Estimated by a model fitted to DFT

crystal & case & theory & result \\
\hline
3C-GaP & Na at a Ga site paired with a Ni atom at an interstitial site & surrogate HSE06 & fixed-charge binding energy for Na_Ga(-1) + Ni_i(+1) → Na_Ga–Ni_i(0) 1.58 eV \\
HfSiO4 & Ag interstitial in charge state +2, zircon-type & ML-predicted r2SCAN & energy barrier for diffusion (excluding formation) 0.28 eV \\